| formula | method | n-SBH [eV] |
|---|---|---|
| Cr(110)–CaWO4(001) interface | ML-r²SCAN+rVV10 with HSE06 band edges | 1.14 |
| Pt(001)–MgCO3(10−14) interface | ML-r²SCAN+rVV10 with HSE06 band edges | 3.58 |
| Sn(100)–Sr-terminated SrZrO3(101) interface | ML-r²SCAN+rVV10 with HSE06 band edges | 1.56 |
| Ru(0001)–LiTaO3(11−20) interface | ML-r²SCAN+rVV10 with HSE06 band edges | 1.68 |